ML estimates for possibly hypothetical materials (not calculations)

We ran ML-r2SCAN on amorphous Hf52Si35Al13 oxynitride with 8% N (remark: a learned potential made the glass) and found that its static dielectric constant ε0 is 12.